amorphous SiO2/HfO2 gate stack with 75% Ge–25% Tl oxide dipole layer | ML-r2SCAN (remark: a learned potential made the glass; this method failed a lab check; the HfO2 is largely crystalline) | V_th shift: -0.508 V
Zr6VO12 (P4, no. 75) | ML-r2SCAN+U | compression modulus: 192 GPa
SiAsSb glass (atomic ratio Si:As:Sb = 77:14:9) | ML-r2SCAN+D3 (remark: a learned potential made the glass) | form. energy: -0.29 eV/atom
tetragonal Si3Ge(110) [diamond structure (100)] with a cubic Cu3VS4(100) overlayer, coincidence cell 3 | ML-r2SCAN+rVV10 with HSE06 band edges | valence band lineup (film measured from the substrate): -0.91 eV
Ti5Ni2Zn4(111) surface (Pbam, no. 55) | ML-r2SCAN | work function φ: 3.85 eV
amorphous Ga19Sb11Te70 | ML-r2SCAN+rVV10 (remark: a learned potential made the glass) | mass density (ρ): 5.57 g cm⁻³
hexagonal Ta5N6(0001)/rhombohedral RbSmO2(0001) Schottky contact | ML-r2SCAN+rVV10 with HSE06 band edges (remark: this method failed a lab check; 4f levels left out) | Schottky barrier Φ_n: 4.20 eV
GeSiSe glass (atomic ratio Ge:Si:Se = 35:4:61) | ML-r2SCAN+D3 (remark: a learned potential made the glass) | form. energy: -0.20 eV/atom
orthorhombic ScGe2(021)/trigonal CaZn2P2(0001) Schottky contact | ML-r2SCAN+rVV10 with HSE06 band edges (remark: this method failed a lab check) | Schottky barrier Φ_n: 1.11 eV
Al10Zn3CuNi3Ir5 (P42/mnm) | ML-r2SCAN | predicted band gap: 0.00 eV
BaMn3CrO8 (Cm, no. 8) | ML-r2SCAN+U and HSE06 | low-frequency dielectric constant: 13.6
Mo3Se2S3O2 (Imm2, no. 44), O antisite on the Se site (O_{Se}), in the growth environment that most promotes this defect | ML-r2SCAN+rVV10 with HSE06 band edges (remark: further charges may be stable) | formation energy with the Fermi level at midgap: 0.68 eV
Pb2ThS4 (R-3m), (10-10) surface | ML-r2SCAN | surface formation energy: 0.29 J m⁻²
amorphous Ge19Si20Sb45Se16 | ML-r2SCAN+D3 (remark: a learned potential made the glass) | predicted band gap E_g excluding band-tail states: 1.12 eV
ML BiOBr/Fe(110) | ML-r2SCAN+rVV10 with HSE06 band edges (remark: this method failed a lab check) | Schottky barrier Φ_n: -0.56 eV
Mg33.6Al7.5Sc5.6O53.3 glass | an ML model of a learned potential | mass density (ρ): 3.09 g cm⁻³
Pt2Pd3(01-11) surface (P-3m1, no. 164) | ML-r2SCAN | CH3 adsorption energy using the regularized-restored SCAN (r²SCAN) functional: 0.42 eV
Ca21Si10.1Zr9.3O59.7 glass | ML-r2SCAN+rVV10 (remark: a learned potential made the glass) | mass density (ρ): 3.47 g cm⁻³
K3ScSe3 (Pm, no. 6) | ML-r2SCAN+rVV10 | formation enthalpy: -1.58 eV/atom
strontium selenide (Fm-3m, no. 225), 300 K | ML-r2SCAN+rVV10 | lattice thermal conductivity without isotope scattering: 16.7 W m⁻¹ K⁻¹
Cd0.125Zn0.875O/Al0.3125Ga0.6875N on GaN(0001) | ML-HSE06 + SOC (remark: this method failed a lab check) | conduction band lineup (second layer measured from the first layer): 1.05 eV
In0.0625Al0.9375N–In0.1875Al0.6875Ga0.125N heterointerface grown on ZnO(10−10) | ML-HSE06 + SOC (remark: this method failed a lab check) | valence band lineup (first layer measured from the second layer): -0.25 eV
Ca2PtSi (Amm2, no. 38) | ML-r2SCAN | predicted band gap: 0.00 eV
In0.4375Ga0.5625As0.6875P0.3125–AlAs0.1875Sb0.8125 heterointerface grown on In0.555Ga0.445As(110) | ML-HSE06 + SOC (remark: this method failed a lab check) | conduction band lineup (second layer measured from the first layer): 0.68 eV
Hf2ZrC2 (C2/m, no. 12) | ML-r2SCAN | bulk resistivity at room temperature: 20.6 μΩ cm
amorphous Ta70Nb13Bi9Ge8 oxide | ML-r2SCAN with HSE06's shift (remark: a learned potential made the glass; this method failed a lab check) | predicted Tauc band gap: 4.43 eV
aluminum containing dissolved boron at 550 kelvin | ML-r2SCAN | ΔG_seg at grain boundaries: -0.82 eV
Ni2Ga3/Ga2AsP(110) Schottky contact | ML-r2SCAN | interfacial energy σ: 1.16 J m⁻²
Al29.4Ca13.2O57.4 glass | ML-r2SCAN with HSE06's shift (remark: a learned potential made the glass; this method failed a lab check) | predicted Tauc band gap: 5.47 eV
Ba4AlAs4 (P42/nmc, no. 137) | ML-r2SCAN+rVV10 | bare plasma frequency ω_pl: 1.59 eV
MgAl2Te4 (I-4, no. 82) | ML-r2SCAN+rVV10 | predicted band gap: 2.47 eV
MnY2S4(211) surface (Fd-3m, no. 227), from the bulk band edges | ML-r2SCAN | ionization potential: 5.99 eV